ordered Sr0.5Ca0.5ZnOTe in P3m1, No. 156 was studied in ML-r2SCAN, where its hole effective mass in the ab plane equals 0.4 mₑ. K2Cd(SO4)2 in R-3m, No. 166 was studied in ML-r2SCAN, where its hole effective mass in the ab plane equals 3 mₑ. H6InF12 in R-3, No. 148 was studied in ML-r2SCAN, where its hole effective mass in the ab plane equals 30 mₑ. Within ML-r2SCAN+U+rVV10, Na3FeI5 in I422, No. 97 is found to have a hole effective mass in the ab plane of 4 mₑ. Within ML-r2SCAN, SrAg2F4 in I4_1/a, No. 88 is found to have a hole effective mass in the ab plane of 10 mₑ. Within ML-r2SCAN, ordered Rb1.5Na1.5Sn1.5Ge0.5F11 in P312, No. 149 is found to have a hole effective mass in the ab plane of 45 mₑ. Within ML-r2SCAN+rVV10, RbHCl2 in I4/mcm, No. 140 is found to have a hole effective mass in the ab plane of 2.6 mₑ. Within ML-r2SCAN+rVV10, CsAuNaBi in P-3m1 is found to have a hole effective mass in the ab plane of 0.7 mₑ.